These calculated values have been blurred a little, so none is exact

Within approximate DFT-HSE06, the divacancy (V_Si–V_Si) in c-Si is found to have a donor level (+/0) below E_c of 0.54 eV.

F on O's site next to Y on Ge's site in α-quartz GeO2 (P3121) was studied in approximate DFT-HSE06, where its transition level (0/2-) below E_c equals 0.57 eV.